These calculated values have been blurred a little, so none is exact

| Compound | Symmetry | System | Method | Ε(-1/-2) above the valence band maximum [eV] |
|---|---|---|---|---|
| o-HfO2 | Pca21 | Ta on Hf's site next to interstitial H | approximate HSE06 | 4.47 |